crystal  space group  case  method  result
trigonal Nb2Fe4Bi6Pd3Rh  P31m  interchange of one Pd atom and one Nb atom, charge: 0  ML-r2SCAN  formation energy of a pair of neighbouring anti-site defects 0.96 eV
triclinic VSi2H8C4O6  P-1  -  ML-r2SCAN+U and HSE06  ε(0) 3.94